Estimates, from a fitted model

For each compound: ML-estimated band gap [electronvolts]; ML-estimated Debye temperature [kelvins]; ML-estimated mean atomic volume [Å³ per atom]; ML-estimated coefficient of linear thermal expansion [10⁻⁶/K]
La1.6Y0.4SO6 (C2/c) 6.57, 396, 13.43, 10.9
K2Hg3(SiS4)2 2.87, 183, 25.1, 18.8
LiBr0.29Cl0.71 8.13, 346, 18.36, 44.9
Zn0.91Y0.09O 3.23, 417, 12.39, 5.3
cubic Cu1.41Ni0.59O (No. 224) 2.04, 244, 11.78, 4.4
RbSbO3 4.06, 340, 16.20, 17.0
AgInTe1.6S0.4 (I-42d) 1.12, 160, 30.7, 7.1
Ni0.96Ca0.04O 3.74, 599, 9.24, 11.3
Cu2.07Zn1.06Ge0.0774Sn0.7826Si0.1Se4 1.13, 251, 22.6, 9.4
GaBiMo0.99W0.01O6 3.03, 346, 13.00, 9.3
VAg(PO4)2 2.04, 393, 12.38, 10.2
Co0.81Hg0.19Se 0.54, 218, 18.54, 13.7
Rb1.6Ag0.4TcF6 2.83, 224, 16.40, 26.5
MgCo3O4 3.08, 564, 9.64, 12.4
Na8ZrW6O24 4.10, 318, 14.52, 17.1
C6.3Ga0.7H7IN2O3 2.92, 242, 12.57, 25.2
LiCaH3 3.83, 752, 9.83, 23.3
KAg4PS4 2.43, 181, 22.0, 21.1
Li5Ca9Al7H2O21 6.60, 591, 12.10, 10.6
Rb2FeCl6 1.95, 167, 26.5, 34.9
RbMgV0.1P0.9O4 4.64, 422, 15.16, 14.3
Hg3S4 1.80, 149, 23.8, 16.3
Na0.2Li0.8VO3 2.90, 428, 12.44, 17.4
SrScH0.08Ag0.92O3 3.65, 366, 14.35, 9.8